Properties predicted by machine learning for known or invented materials (not first-principles results):

When TiLi2As2 (space group P-3m1) is calculated with ML-r2SCAN+rVV10, the Young's modulus is 104 GPa.

We ran ML-r2SCAN meta-GGA on FeIrTb (space group Pnma) and found that its Young's modulus is 115 GPa.

When Zr4Y4O5N4I6 (space group P-4m2) is calculated with ML-r2SCAN+rVV10, the Young's modulus is 73 GPa.

We ran ML-r2SCAN meta-GGA on Sn8ZnMg7O24 (space group C2/m) and found that its Young's modulus is 196 GPa.

When IrMn4Zr5 (space group P4/mmm) is calculated with ML-r2SCAN meta-GGA, the Young's modulus is 110 GPa.

When Ta3Fe10Pd24Pt (space group I4/mmm) is calculated with ML-r2SCAN meta-GGA, the Young's modulus is 193 GPa.

When AlBe2CaCuTe5 (space group P1) is calculated with ML-r2SCAN+rVV10, the Young's modulus is 61 GPa.

We ran ML-r2SCAN meta-GGA on AuRu3PdFe3 (space group I-43m) and found that its Young's modulus is 218 GPa.

When MnCoBi2O6 (space group R3) is calculated with ML-r2SCAN+U, the Young's modulus is 139 GPa.

When La12ZrO20 (space group P4/nmm) is calculated with ML-r2SCAN meta-GGA, the Young's modulus is 124 GPa.

We ran ML-r2SCAN meta-GGA on KInS2 (space group P-6m2) and found that its Young's modulus is 50 GPa.

When Ni2Sc9Zr42Sb9As4 (space group Im-3m) is calculated with ML-r2SCAN meta-GGA, the Young's modulus is 132 GPa.